Estimates, from a fitted model

Columns: ML-estimated band gap [electronvolts]; ML-estimated Debye temperature [K]; ML-estimated bulk modulus [GPa]
Ga2GeS 1.54 320 68
SmLuAs2O8 5.39 420 138
P3Ru2 0.87 560 199
Ag2Hg3S4 (C2/c, no. 15) 1.90 140 33.4
Cd3Fe2Ge6O18 (P6/mcc, no. 192) 3.03 420 136
SiH4 9.61 220 3.52
LiLaGa4Se8 2.53 230 41.6
In0.94Y1.06TeO2 1.65 260 72
Zn1.95Be0.05NbN3 2.55 450 144
Zn0.93Hg0.07Se 2.16 260 62
LaRh2S5 0.90 340 98
MgAsBr 2.22 240 30.6
ZnIn2Se3.6S0.4 (I-42m, no. 121) 1.89 210 39.8
V3Bi(CaO4)3 2.65 390 84
MgBi2Te4 0.31 180 36.5
In1.98Sb0.02Te3 1.05 160 23.8